# Learned estimates of DFT results for possibly hypothetical materials

crystal & theory & remark & energy of formation [eV per atom] \\
\hline
amorphous 53.8Al$_2$O$_3$·33.8MgO·12.3SiO$_2$ & ML-r2SCAN & a learned potential made the glass & -3.06 \\